Machine-learning estimates, not calculations

compound & space group & system & method & remark & result \\
\hline
monoclinic ZrO$_2$ & P2$_1$/c & H at an interstitial site complexed with Fe at an interstitial site ($\mathrm{H_{i}}$–$\mathrm{Fe_{i}}$) & ML-predicted DFT-HSE06 & shallow levels aren't counted & transition level ε(0/1+) measured from the VBM 3.85 eV \\
ferroelectric orthorhombic HfO$_2$ & - & Te atom occupying an O lattice site complexed with a N atom occupying an O lattice site ($\mathrm{Te_{O}}$–$\mathrm{N_{O}}$) & ML-DFT-HSE06 & shallow levels aren't counted & transition level ε(3+/5+) measured from the VBM 1.23 eV \\
wurtzite GaN & P6$_3$mc & N vacancy complexed with a Ta atom occupying a Ga lattice site ($\mathrm{V_{N}}$–$\mathrm{Ta_{Ga}}$) & ML-predicted DFT-HSE06 & shallow levels aren't counted & acceptor ionization energy (1-/0) 3.11 eV \\
4H-SiC & P6$_3$mc & vanadium at an interstitial site complexed with a P atom occupying a C lattice site & estimated DFT-HSE06 & shallow levels aren't counted & transition level ε(2+/3+) measured from the VBM 0.89 eV \\
h-BN & P6$_3$/mmc & Si atom occupying a B lattice site complexed with a Ba atom occupying a B lattice site ($\mathrm{Si_{B}}$–$\mathrm{Ba_{B}}$) & estimated DFT-HSE06 & shallow levels aren't counted & transition level ε(2-/1-) measured from the VBM 4.54 eV \\
Cu2O & Pn-3m & C on Cu's site next to Cl on O's site & ML-predicted DFT-HSE06 & shallow levels aren't counted & transition level ε(0/1+) measured from the VBM 0.59 eV \\
zinc-blende SiGe & - & vanadium atom occupying a Si lattice site complexed with a Sb atom occupying a Si lattice site, ordered arrangement of the alloy atoms & ML-DFT-HSE06 & shallow levels aren't counted & transition level ε(0/1+) measured from the VBM 0.35 eV \\
2H-AlN & - & C atom occupying an Al lattice site complexed with an As atom occupying a N lattice site ($\mathrm{C_{Al}}$–$\mathrm{As_{N}}$) & ML-predicted DFT-HSE06 & shallow levels aren't counted & acceptor ionization energy (1-/0) 4.01 eV \\
β-Ga$_2$O$_3$ & C2/m & H at an interstitial site complexed with a Ti atom occupying a Ga lattice site ($\mathrm{H_{i}}$–$\mathrm{Ti_{Ga}}$) & ML-predicted DFT-HSE06 & shallow levels aren't counted & transition level ε(1+/2+) measured from the VBM 3.12 eV \\
beta-Si$_3$N$_4$ & - & C atom occupying a Si lattice site complexed with a C atom occupying a N lattice site ($\mathrm{C_{Si}}$–$\mathrm{C_{N}}$) & surrogate DFT-HSE06 & shallow levels aren't counted & transition level ε(1+/2+) measured from the VBM 0.46 eV \\
alpha-Al$_2$O$_3$ & - & Se atom occupying an O lattice site complexed with a B atom occupying an Al lattice site ($\mathrm{Se_{O}}$–$\mathrm{B_{Al}}$) & ML-DFT-HSE06 & shallow levels aren't counted & transition level ε(2+/3+) measured from the VBM 0.75 eV \\